Estimated by a model fitted to DFT

Calculations on HoHg(100) [Pm-3m] on top of CdSe(10-10) [P6_3mc] with ML-r2SCAN+rVV10 (remark: this method failed a lab check: work of separation) yield a work of separation (WoS) of 1.9 J m⁻².

With ML-r2SCAN+rVV10, we obtain for Pt6Si5(001) [P2_1/m] on top of Cd2GeAs4(100) [Pnma] (remark: this method failed a lab check: work of separation) a work of separation (WoS) of 1.7 J m⁻².

With ML-r2SCAN+rVV10, we obtain for Cd(0001) on HfSi(210) (FeB structure) (remark: this method has passed no lab check, and failed one on pairs that react) an interfacial cleavage energy of 1.5 J m⁻².

Calculations on Pnma SrRuO3(010) on Fm-3m YP(100) with ML-r2SCAN+rVV10 yield a work of separation (WoS) of 3.4 J m⁻².

Calculations on BiOCl(001) [P4/nmm] on top of NaCl(100) [Fm-3m] with ML-r2SCAN+rVV10 yield a work of separation (WoS) of 0.4 J m⁻².

Calculations on ZrN(100) [Fm-3m] on top of YB2(11-20) [P6/mmm] with ML-r2SCAN+rVV10 yield a work of separation (WoS) of 2 J m⁻².

With ML-r2SCAN+rVV10, we obtain for Cmce Ba2PdF6(100) on P63/mmc SrAgP(10-10) a work of separation (WoS) of 1.3 J m⁻².

Calculations on MoGe2(100) [Pnma] on top of YZn(111) [Pm-3m] with ML-r2SCAN+rVV10 yield a work of separation (WoS) of 2.8 J m⁻².